Predictions of a model fitted to DFT (not calculations)

We ran ML-HSE06 on N_O in NbLi₄KO₅ in P-1, no. 2 (remark: further charges may be stable) and found that its E_CBM - E(+/0) is 4.31 eV.
We ran ML-r²SCAN+rVV10 with HSE06 band edges on fluorite CaF₂(110) on top of tetragonal Sr₄P₂O(001) and found that its CBO (CaF₂ relative to Sr₄P₂O) is 1.54 eV.
We ran ML-r²SCAN on MoRh4In3 in I4/mmm and found that its VLT (10 nm film) is 15.7 %.
We ran ML-r²SCAN+rVV10 on BaAs₂S₄ in P1, no. 1 and found that its E_coh is 3.78 eV per atom.
When Al₅ZnCo₄ in P4/mmm, no. 123 is calculated with ML-r²SCAN, the reflectivity at 450 nm is 46.7 %.
When ordered In₀.₂₅Al₀.₇₅Co in I4/mmm, no. 139 is calculated with ML-r²SCAN, the figure of merit ρλ along the optimal transport axis is 15.6 ×10⁻¹⁶ Ω m².
We ran ML-r²SCAN on SnCu₅Ag₄ in Pm, no. 6 and found that its electrical resistivity times electron MFP is 11.2 ×10⁻¹⁶ Ω m².
When ZnAuPd₁₄ in Amm2, no. 38 is calculated with ML-r²SCAN, the VLT (10 nm film) is 24.1 %.
When Ir2FeO7 in P21/c is calculated with ML-r²SCAN+rVV10, the magnetic energy difference ΔE = E_other − EFM (lowest-energy other order) is -18 meV per magnetic atom.
When Ta₂SrN₄ in Cc, no. 9 is calculated with ML-r²SCAN, the maximum effective transverse piezoelectric stress constant of a clamped thin film is 1.17 C m⁻².
We ran ML-r²SCAN on AlGa₂RuBa in Imm2, no. 44 and found that its free-carrier plasma energy without interband screening is 3.67 eV.
When non-crystalline Se₃₆Zn₃₃Sb₃₁ is calculated with ML-r²SCAN+rVV10 (remark: a learned potential made the glass), the mean coordination is 3.6.
When Ag2MgSb in P4/mmm is calculated with ML-r²SCAN, the ε″ (interband, 0.5 eV) is 11.6.
When amorphous Nb77Lu18Hf5 oxynitride with 48% N is calculated with ML-r²SCAN+rVV10 (remark: a learned potential made the glass), the mean cation coordination number is 5.52.
We ran ML-r²SCAN+rVV10 on CdYbCaSb₂ in Cmc2₁, no. 36 and found that its CIELAB lightness L* is 69.8.
When AlCuLuBaO₅ in P4mm, no. 99 is calculated with ML-r²SCAN+U and HSE06, the integrated molar absorption coefficient of the strongest IR band is 1679 km/mol.